Estimated by a model fitted to DFT

{"formula": "monoclinic HfO2", "case": "nearest-neighbor pair of a Cu interstitial and P at an O site", "xc": "estimated HSE06", "remark": "shallow levels aren't counted", "ε(+6/+4) above the valence band maximum [eV]": 1.67}
{"formula": "β-Si3N4", "case": "complex of strontium substituting for silicon and a silicon vacancy", "xc": "estimated HSE06", "energy released by the reaction Sr_Si(+2) + v_Si(0) → Sr_Si–v_Si(+2) [eV]": 3.8}